Calculated results with some random noise added

- α-quartz silica [P3_221, trigonal], complex of O-site C and Si-site As: approximate HSE06 (remark: As_Si–C_O can rearrange into a lower defect; the host may rearrange around As_Si–C_O(+2)) Eb for As_Si^+ + C_O^+ -> (As_Si-C_O)^2+ (positive = bound) 0.9 eV
- 4H-silicon carbide [P6_3mc, hexagonal], complex of interstitial O and a C self-interstitial: approximate HSE06 Eb for EF = Ev + Eg/2 (positive = bound) 2.89 eV
- CuAu-I ordered InGaAs2 [P-4m2], C on As's site next to Si on Ga's site, an ordered alloy: approximate HSE06 (remark: C_As–Si_Ga(0) can rearrange into a lower defect) Eb for neutral pair from neutral constituents (positive = bound) 1.43 eV
- c-indium(III) oxide, complex of In-site Zn and In-site Mo: approximate HSE06 Eb for EF = Ev + Eg/2 (positive = bound) 1.4 eV
- hafnium silicate [I4_1/amd, tetragonal], complex of interstitial H and the Hf vacancy: approximate HSE06 (remark: v_Hf(-4) may not be converged) Eb for EF = Ev + Eg/2 (positive = bound) 3.18 eV
- wurtzite GaN [P63mc], Be on Ga's site next to Sc on Ga's site: approximate HSE06 Eb for EF = Ev + Eg/2 (positive = bound) -0.59 eV
- diamond-cubic germanium, complex of a substitutional Sb atom and a substitutional C atom: approximate HSE06 Eb for EF = Ev + Eg/2 (positive = bound) -0.28 eV
- monoclinic zirconium dioxide [P2_1/c, monoclinic], complex of Zr-site Y and Zr-site Al: approximate HSE06 Eb for Al_Zr^- + Y_Zr^- -> (Al_Zr-Y_Zr)^2- (positive = bound) -0.25 eV
- IGZO [P2/m, monoclinic], complex of a Zn-on-Ga antisite defect and a Zn-on-Ga antisite defect, an ordered alloy: approximate HSE06 Eb for Zn_Ga^0 + Zn_Ga^0 -> (Zn_Ga-Zn_Ga)^0 (positive = bound) 0.51 eV
- diamond cubic silicon [Fd-3m, cubic], complex of a substitutional S atom and a substitutional Bi atom: approximate HSE06 Eb for Bi_Si^0 + S_Si^0 -> (Bi_Si-S_Si)^0 (positive = bound) 1.01 eV
- h-boron nitride [P6_3/mmc, hexagonal], complex of B-site Al and B-site Al: approximate HSE06 Eb for Al_B^0 + Al_B^0 + h⁺ -> (Al_B-Al_B)^+ (positive = bound) 0.72 eV
- cubic cadmium telluride, complex of Te-site As and Cd-site Ag: approximate HSE06 Eb for Ag_Cd^0 + As_Te^- -> (Ag_Cd-As_Te)^- (positive = bound) 0.57 eV
- cubic gallium arsenide, complex of the As vacancy and As-site O: approximate HSE06 (remark: the host may rearrange around O_As–v_As(0); O_As–v_As can rearrange into a lower defect; v_As can rearrange into a lower defect) Eb for neutral pair from neutral constituents (positive = bound) 1.37 eV
- HZO [Pc, monoclinic], complex of Hf-site Y and O-site C, an ordered alloy: approximate HSE06 Eb for n-type limit, EF = Ec (positive = bound) -1.04 eV
- molybdenite (molybdenum disulphide) [P6_3/mmc, hexagonal], complex of the Mo vacancy and Mo-site Ti: approximate HSE06 Eb for neutral pair from neutral constituents (positive = bound) 1.42 eV
- 2H-tungsten disulfide [P6_3/mmc, hexagonal], complex of W-site Re and S-site C: approximate HSE06 (remark: the donor level of Re_W is probably too deep) Eb for p-type limit, EF = Ev (positive = bound) 0.5 eV